Formula; Symmetry; Case; Theory; Result
Te2SO7(010) (Pmn21)/SiGe(110) (F-43m) heterostructure; -; -; ML-r2SCAN+rVV10 with HSE06 band edges; valence band step from the substrate to the film -3.68 eV
hafnium palladium boride (Hf2PdB6); Pbam, no. 55; (111) face; ML-r2SCAN; E_vac − E_F 4.22 eV
copper nickel oxide (CuNi4O5); P-1, no. 2; Cu vacancy (V_Cu) diffusion, ion charge: 2, path: the easiest; ML-HSE06 on a learned potential's paths; E_mig 1.28 eV
strontium ruthenium oxide (SrRu3O12); R3c, no. 161; -; ML-r2SCAN; bulk modulus K 14.5 GPa
Mg2(CH2O2N)(BO3); C2, no. 5; -; ML-r2SCAN and r2SCAN+rVV10; optical permittivity ε_opt 2.22
Na4BaTi2Ge10B2O30; P-1, no. 2; -; ML-r2SCAN+rVV10; bulk modulus K 82 GPa
Sc2Zn4GaCo intermetallic; I4/mmm, no. 139; -; ML-r2SCAN; bulk modulus K 96 GPa
potassium yttrium neptunium selenide (K2Y2NpSe6); C2/m, no. 12; -; ML-r2SCAN and r2SCAN+rVV10; static k value 10.6